crystal; symmetry; method; predicted least direct gap slope with log volume [eV]
PtMgRbO5; P21/c; ML-DFT-r2SCAN; 0.14
Cd3Nb2Cs2S15; P1; ML-r²SCAN+rVV10; 0.74
KNS2O4Br2; P21/c; ML-DFT-r2SCAN; -0.14
Al7Fe9O24; P-1; ML-r²SCAN+U; 1.10